{"compound": "Im-3m K(110) on P-421m AgYTe2(100)", "method": "ML-r2SCAN+rVV10 with HSE06 band edges", "remark": "this method failed a lab check", "Schottky barrier to the conduction band [eV]": 0.28}
{"compound": "Pd2B (101)/SrAu2O4 (101) contact", "method": "ML-r2SCAN+rVV10 with HSE06 band edges", "remark": "this method failed a lab check", "Schottky barrier to the conduction band [eV]": 1.43}
{"compound": "Ir2P (100)/LiF (100) contact", "method": "ML-r2SCAN+rVV10 with HSE06 band edges", "remark": "this method failed a lab check", "Schottky barrier to the conduction band [eV]": 5.35}
{"compound": "P63/mmc Ti3SiC2(0001) on P42/mnm CoF2(100)", "method": "ML-r2SCAN+rVV10 with HSE06 band edges", "remark": "this method failed a lab check", "Schottky barrier to the conduction band [eV]": 2.44}
{"compound": "YPt3 (111)/K3OI (100) contact", "method": "ML-r2SCAN+rVV10 with HSE06 band edges", "remark": "this method failed a lab check", "Schottky barrier to the conduction band [eV]": 0.06}
{"compound": "VB2 (10-11)/Sr2Ge (001) contact", "method": "ML-r2SCAN+rVV10 with HSE06 band edges", "remark": "this method failed a lab check", "Schottky barrier to the conduction band [eV]": 0.46}
{"compound": "SrHg (111)/RhF3 (01-12) contact", "method": "ML-r2SCAN+rVV10 with HSE06 band edges", "remark": "this method failed a lab check", "Schottky barrier to the conduction band [eV]": 1.45}
{"compound": "ThRh3 (100)/KAuO2 (010) contact", "method": "ML-r2SCAN+rVV10 with HSE06 band edges", "remark": "this method failed a lab check", "Schottky barrier to the conduction band [eV]": 0.85}
{"compound": "P6/mmm YSi2(10-10) on P63/mmc Li3P(0001)", "method": "ML-r2SCAN+rVV10 with HSE06 band edges", "remark": "this method failed a lab check", "Schottky barrier to the conduction band [eV]": 0.37}
{"compound": "MnIr (112)/BP (100) contact", "method": "ML-r2SCAN+rVV10 with HSE06 band edges", "remark": "this method failed a lab check", "Schottky barrier to the conduction band [eV]": 1.34}
{"compound": "LaPd3 (111)/Cu2ZnSiS4 (110) contact", "method": "ML-r2SCAN+rVV10 with HSE06 band edges", "remark": "this method failed a lab check", "Schottky barrier to the conduction band [eV]": 1.40}
{"compound": "I4/mmm WSi2(101) on I41/amd HfSiO4(100)", "method": "ML-r2SCAN+rVV10 with HSE06 band edges", "remark": "this method failed a lab check", "Schottky barrier to the conduction band [eV]": 2.33}
{"compound": "MoB2 (10-11)/ThO2 (110) contact", "method": "ML-r2SCAN+rVV10 with HSE06 band edges", "remark": "this method failed a lab check", "Schottky barrier to the conduction band [eV]": 2.38}
{"compound": "Ti2O (10-10)/AlGaN2 (100) [wurtzite (11-20)] contact", "method": "ML-r2SCAN+rVV10 with HSE06 band edges", "remark": "this method failed a lab check", "Schottky barrier to the conduction band [eV]": 1.48}
{"compound": "Fe3Si (111)/zinc-blende BN (110) contact", "method": "ML-r2SCAN+rVV10 with HSE06 band edges", "remark": "this method failed a lab check", "Schottky barrier to the conduction band [eV]": 2.92}
{"compound": "I4/mmm ZrAl3(001) on Pm-3m SrTiO3(100)", "method": "ML-r2SCAN+rVV10 with HSE06 band edges", "remark": "this method failed a lab check", "Schottky barrier to the conduction band [eV]": 0.23}
{"compound": "ZrN (100)/Ca2PI (0001) contact", "method": "ML-r2SCAN+rVV10 with HSE06 band edges", "remark": "this method failed a lab check", "Schottky barrier to the conduction band [eV]": 0.36}
{"compound": "MgPd (100)/GeS (100) contact", "method": "ML-r2SCAN+rVV10 with HSE06 band edges", "remark": "this method failed a lab check", "Schottky barrier to the conduction band [eV]": 0.68}
{"compound": "Ni2Si (001)/CuAlTe2 (001) contact", "method": "ML-r2SCAN+rVV10 with HSE06 band edges", "remark": "this method failed a lab check", "Schottky barrier to the conduction band [eV]": 1.76}
{"compound": "Ti3Al (0001)/SrS (100) contact", "method": "ML-r2SCAN+rVV10 with HSE06 band edges", "remark": "this method failed a lab check", "Schottky barrier to the conduction band [eV]": 0.20}
{"compound": "Co2MnGe (110)/CaP (10-10) contact", "method": "ML-r2SCAN+rVV10 with HSE06 band edges", "remark": "this method failed a lab check", "Schottky barrier to the conduction band [eV]": 0.29}
{"compound": "PrMg (110)/Ag3AsS4 (010) contact", "method": "ML-r2SCAN+rVV10 with HSE06 band edges", "remark": "this method failed a lab check; 4f levels left out", "Schottky barrier to the conduction band [eV]": 0.44}
{"compound": "AuSn (0001)/LiO (0001) contact", "method": "ML-r2SCAN+rVV10 with HSE06 band edges", "remark": "this method failed a lab check", "Schottky barrier to the conduction band [eV]": 3.04}
{"compound": "Ti5Te4 (110)/LiI (100) contact", "method": "ML-r2SCAN+rVV10 with HSE06 band edges", "remark": "this method failed a lab check", "Schottky barrier to the conduction band [eV]": 2.28}